Approximate values: calculated results with some random noise added.

The table lists the approximate PBE0 (-/0) charge transition level above the VBM for Y_Al–Be_Al in AlN as about 1.6 eV.
With exchange and correlation described by approximate DFT (r2SCAN), the (+/2+) charge transition level above the VBM for Fe_Ga–As_N in GaN is 0.1 eV.
As for F_O–Be_Ga in monoclinic Ga2O3, the (0/+) charge transition level above the VBM with approximate PBE0 comes out at about 0.82 eV.
Evaluating the (4+/6+) charge transition level above the VBM for Sr_La–N_O in hexagonal La2O3 (#164) (remark: N_O–Sr_La(+6) may not be converged; the host may rearrange around N_O–Sr_La(+4); N_O–Sr_La(+4) may not be converged) with approximate hybrid DFT (HSE06) gives about 1.01 eV.
For P_Si–F_O in hafnon (HfSiO4), approximate DFT (r2SCAN) gives the (4-/0) charge transition level above the VBM as 5.1 eV.
This section concerns Ga on Sn's site next to N on O's site in rutile SnO2 (P42/mnm) (remark: Ga_Sn–N_O(+3) has rearranged away from the named sites), whose (-/3+) charge transition level above the VBM in approximate DFT (r2SCAN) is 0.7 eV.
In this work, the (0/+) charge transition level above the VBM for Ca_Al–C_Al in α-Al2O3 at the approximate DFT (r2SCAN) level is about 0.11 eV.
We consider Ta_Hf–Si_Hf in monoclinic HfO2 (#14), for which the approximate hybrid DFT (HSE06) (-/0) charge transition level above the VBM is about 4.92 eV.
Result for Si_In–Al_In in bixbyite In2O3 (remark: the host may rearrange around Al_In–Si_In(+3)), approximate hybrid DFT (HSE06) level, (2+/3+) charge transition level above the VBM: 0.2 eV.
Turning to Be_i–As_N in GaN (remark: the host may rearrange around As_N–Be_i(0)), the approximate hybrid DFT (HSE06) (0/2+) charge transition level above the VBM amounts to about 2.89 eV.
Based on approximate PBE0, the (0/+) charge transition level above the VBM for H_i–Be_Ga in β-Ga2O3 is estimated at about 0.95 eV.
System: H_i–Ge_La in A-La2O3 (remark: the host may rearrange around Ge_La–H_i(0)); functional: approximate hybrid DFT (HSE06); (0/2+) charge transition level above the VBM: about 2.98 eV.
Question: For V_Mo–Nb_Mo in 2H-MoS2, what is the (2-/-) charge transition level above the VBM in approximate hybrid DFT (HSE06)? Answer: about 0.4 eV.
According to approximate DFT (r2SCAN), the (0/2+) charge transition level above the VBM for O_P–O_P in InP equals -0.2 eV.
If you need the (-/0) charge transition level above the VBM for Nb_Zr–Cl_O in monoclinic ZrO2, approximate DFT (r2SCAN) gives about 4.11 eV.
According to approximate DFT (r2SCAN), the (-/0) charge transition level above the VBM for As on N's site next to Mn on Ga's site in wurtzite GaN (P63mc) equals 2.12 eV.
Note on In_Zn–Cu_Zn in ZnO: (0/+) charge transition level above the VBM with approximate DFT (r2SCAN) is 1.2 eV.
